Estimates from a network trained on simulations for real and hypothetical materials (not calculations):

[ML-r²SCAN] Ca₆LaInGe₆W₉ (space group Pc): calculated density = 8.72 g/cm3
[ML-r²SCAN+rVV10] NbIn₃S₆ (space group P2₁/m): calculated density = 4.81 g/cm3